Surrogate-model predictions

According to surrogate r²SCAN+rVV10, Im-3m K(110) on I4/mmm TiGa3(101) has a work of separation W_sep of 1.07 J/m².

According to surrogate r²SCAN+rVV10, HfO2(210) (Pca2_1)/Ba2CaWO6(101) (I4/m) has a work of separation W_sep of 1.55 J/m².

According to surrogate r²SCAN+rVV10, I4/mmm WSi2(101) on Fm-3m Th(111) has a work of separation W_sep of 3.39 J/m².

At the surrogate r²SCAN+rVV10 level, Cu(100) (Fm-3m)/Cs2PtCl6(100) (Fm-3m) (remark: this method failed a lab check: work of separation) shows a work of separation W_sep of 0.28 J/m².

At the surrogate r²SCAN+rVV10 level, NdCd(100) (Pm-3m)/VIr3(111) (Pm-3m) shows a work of separation W_sep of 3.78 J/m².

At the surrogate r²SCAN+rVV10 level, V(100) (Im-3m)/TaMoN(001) (P4/nmm) shows a work of separation W_sep of 4.67 J/m².

According to surrogate r²SCAN+rVV10, NbGa3(112) (I4/mmm)/In6S7(001) (P2_1/m) (remark: this method failed a lab check: work of separation) has a work of separation W_sep of 1.04 J/m².

According to surrogate r²SCAN+rVV10, TaRu(110) (P4/mmm)/Hf2Si(101) (I4/mcm) has a work of separation W_sep of 4.66 J/m².

At the surrogate r²SCAN+rVV10 level, Ba(110) in contact with Ta2O5(111) (remark: this method failed a lab check: a work of adhesion's change between two substrates) shows a work of separation W_sep of 1.55 J/m².

According to surrogate r²SCAN+rVV10, Pm-3m Ti3AlC(111) on Fd-3m Si(111) (remark: this method failed a lab check: work of separation) has a work of separation W_sep of 3.5 J/m².

At the surrogate r²SCAN+rVV10 level, WN(10-10) (P-6m2)/In(101) (I4/mmm) shows a work of separation W_sep of 0.91 J/m².

At the surrogate r²SCAN+rVV10 level, KBrO3(11-20) (R3m)/LiF(100) (Fm-3m) shows a work of separation W_sep of 0.29 J/m².

According to surrogate r²SCAN+rVV10, Fe3O4(100) (Fd-3m)/FeAs2(101) (Pnnm) (remark: this method failed a lab check: work of separation) has a work of separation W_sep of 1.84 J/m².

According to surrogate r²SCAN+rVV10, P-3m1 AgScSe2(0001) on Fm-3m Cs2TeBr6(111) has a work of separation W_sep of 0.62 J/m².

According to surrogate r²SCAN+rVV10, TiW(100) (Fd-3m) [bcc (100)]/InSb(110) (F-43m) (remark: this method failed a lab check: work of separation) has a work of separation W_sep of 2.29 J/m².

At the surrogate r²SCAN+rVV10 level, Ru2Si(100) (Pnma)/Rh2P(110) (Fm-3m) shows a work of separation W_sep of 3.76 J/m².

According to surrogate r²SCAN+rVV10, Ba5Ta4O15(0001) (P-3m1)/CaSnF6(11-20) (R-3) has a work of separation W_sep of 0.52 J/m².

At the surrogate r²SCAN+rVV10 level, TiSi2(010) (Cmcm)/BPO4(100) (I-4) (remark: this method failed a lab check: work of separation) shows a work of separation W_sep of 0.83 J/m².

According to surrogate r²SCAN+rVV10, TiN(001) in contact with CaF2(111) (remark: this method failed a lab check: a work of adhesion's change between two substrates) has a work of separation W_sep of 0.62 J/m².

At the surrogate r²SCAN+rVV10 level, LuRh2(100) (Fd-3m)/ZnSe(100) (F-43m) (remark: this method failed a lab check: work of separation) shows a work of separation W_sep of 1.97 J/m².

At the surrogate r²SCAN+rVV10 level, NbSi2(0001) (P6_222)/NiAl(111) (Pm-3m) shows a work of separation W_sep of 3.98 J/m².

At the surrogate r²SCAN+rVV10 level, Pnma Nb2C(201) on Fm-3m DyH2(111) shows a work of separation W_sep of 2.48 J/m².

According to surrogate r²SCAN+rVV10, Ir(111) (Fm-3m)/TiSe2(0001) (P-3m1) has a work of separation W_sep of 1.35 J/m².

At the surrogate r²SCAN+rVV10 level, F-43m BeS(110) on Fm-3m KH(110) shows a work of separation W_sep of 0.36 J/m².

According to surrogate r²SCAN+rVV10, NbN(10-11) (P-6m2)/Nb(110) (Im-3m) has a work of separation W_sep of 4.39 J/m².

At the surrogate r²SCAN+rVV10 level, P4/nmm LaOF(101) on R-3c Al2O3(11-23) shows a work of separation W_sep of 1.55 J/m².

According to surrogate r²SCAN+rVV10, Mo2C(101) (Pbcn)/TaTe4(110) (P4/mcc) has a work of separation W_sep of 2.1 J/m².

At the surrogate r²SCAN+rVV10 level, MoO2(010) (P2_1/c)/GaAs(110) (F-43m) (remark: this method failed a lab check: work of separation) shows a work of separation W_sep of 0.69 J/m².

At the surrogate r²SCAN+rVV10 level, Ag3PS4(100) (Pmn2_1)/ZrGeO4(112) (I4_1/a) shows a work of separation W_sep of 0.78 J/m².

At the surrogate r²SCAN+rVV10 level, FeNi(001) (P4/mmm)/Zn(0001) (P6_3/mmc) shows a work of separation W_sep of 2.93 J/m².

According to surrogate r²SCAN+rVV10, CaSnO3(100) (Pnma)/Sr2Nb2O7(010) (Cmc2_1) has a work of separation W_sep of 1.19 J/m².

According to surrogate r²SCAN+rVV10, IrO2(100) (P4_2/mnm)/AgCuS(010) (Cmcm) (remark: this method failed a lab check: work of separation) has a work of separation W_sep of 1.47 J/m².